Surrogate-model predictions

I4/mmm PbF4(001) on Fm-3m NiO(100) | ML-estimated r²SCAN+rVV10 | work per unit area to separate the interface into two free surfaces 1.52 J/m2